Estimates for ideal, clean interfaces

ML-predicted r²SCAN+rVV10 predicts that hexagonal Be(0001) on top of orthorhombic ZrPtGe(001) has a work of separation of 3.25 J/m².